formula & theory & remark & shift in threshold voltage [V] \\
\hline
amorphous SiO2/HfO2 with an oxide layer of 50% Al and 50% Lu, at 3.6×10¹⁴ cations/cm² & ML-r2SCAN & a learned potential made the glass; this method failed a lab check; the HfO2 is largely crystalline & -0.091 \\